Machine-learning estimates, not calculations

[ML-predicted HSE06] HfO2 (Pca21), N on O's site next to interstitial F: binding energy (positive if they attract) (N_O(-1) + F_i(-1) → N_O–F_i(-2)) = -0.03 eV